{"formula": "SrY3Ru2Se2O9", "sg": "C2, monoclinic", "xc": "ML-r²SCAN, quasi-harmonic to first order", "direction-averaged linear expansion coefficient α_L(300 K) computed with the r2SCAN functional [ppm/°C]": 7.5}
{"formula": "H13C10N3O7", "sg": "P21, monoclinic", "xc": "ML-r²SCAN+rVV10", "CBM effective mass [mₑ]": 11.2}
{"formula": "Sr5Nb4O15", "sg": "P-3c1, trigonal", "case": "migration of the Sr vacancy, ion charge: 2, path: the easiest", "xc": "ML-HSE06 on a learned potential's paths", "barrier height for migration [eV]": 0.64}
{"formula": "Ir2NSi", "sg": "Fm-3m, cubic", "case": "(100) surface", "xc": "ML-r2SCAN", "workfunction [eV]": 4.94}
{"formula": "amorphous La44Hf26Ti17Co13 oxide", "xc": "ML-r²SCAN+rVV10", "remark": "a learned potential made the glass", "tensile modulus [GPa]": 100}
{"formula": "amorphous Al51Sb49 oxynitride with 37% N", "xc": "an ML model of a learned potential", "mass per unit volume [g/cc]": 4.42}
{"formula": "melt-quenched amorphous SiN0.087 (2.267 g/cm3)", "xc": "ML-r2SCAN", "remark": "a learned potential made the glass", "static dielectric constant": 16.2}
{"formula": "AgInTeSe", "sg": "Cc", "case": "Fe on In's site", "xc": "ML-HSE06", "remark": "further charges may be stable", "(-/0) defect level above the top of the valence band [eV]": 0.36}